ML-r²SCAN gives tetragonal BCoHfSi in P4/nmm an ωp of 3.8 eV.
ML-r²SCAN predicts that rhombohedral CoIrRh2 in R3m has an ωp of 6.4 eV.
ML-r²SCAN+rVV10 gives orthorhombic As2La4Mg16Sb12Sc in Fddd an ωp of 1.7 eV.
ML-r²SCAN predicts that rhombohedral Cu2RhSr in R3m has an ωp of 4.4 eV.
ML-r²SCAN gives rhombohedral CCoTi2 in R-3m an ωp of 2.8 eV.
ML-r²SCAN gives Zr2TiZnRh in P4/mmm an ωp of 3.2 eV.
ML-r²SCAN+rVV10 gives tetragonal AuHf3Te2 in I4/mmm an ωp of 3.4 eV.
ML-r²SCAN gives Mg2Pd8Au in P4/mmm an ωp of 4.7 eV.